Machine-learning estimates, not calculations

Formula  Functional  Ideal work of separation [J m⁻²]
Fm-3m NbN(100) grown on Fm-3m GdSb(100)  ML-r2SCAN+rVV10  1.8
P63/mmc Nb2GaC(0001) grown on P63/mmc Zr(10-11)  ML-r2SCAN+rVV10  4.3
Im-3m W(110) grown on Pm-3m ScPt3(110)  ML-r2SCAN+rVV10  5.2
P63/mmc Tc(10-10) grown on P6/mmm SrAg5(11-21)  ML-r2SCAN+rVV10  2.6